Estimated by a model fitted to DFT

formula & method & remark & separation work [J/m²] \\
\hline
I4/mcm Ta2B(001) on P63cm GdInO3(10-10) & surrogate r2SCAN+rVV10 & this method failed a lab check: work of separation & 2.56 \\